Surrogate-model predictions (not simulated directly):

ML-r²SCAN+rVV10 predicts that CaB₂Se₆ [Cmce] has a heat of formation of -0.6 eV/atom.
ML-r2SCAN gives MgAuGa₂Se₄ [I4̄] a bulk modulus B0 of 55 GPa.